Estimated by a model fitted to DFT

Task: estimate the ML-r2SCAN+rVV10 result for tetragonal InBi(001) on α-W(100).
Answer: interface separation energy 2.82 J/m^2